compound	method	remark	E-modulus [GPa]
amorphous Al66Mg34 oxynitride with 62% N	ML-r²SCAN+rVV10	a learned potential made the glass	177